Surrogate-model predictions

Crystal & Functional & Remark & Work per unit area to separate the interface into two free surfaces [J/m²] \\
\hline
Pm-3m Cu3Au(110) on Cmc21 Si2N2O(100) & surrogate r2SCAN+rVV10 & this method failed a lab check: work of separation & 2.24 \\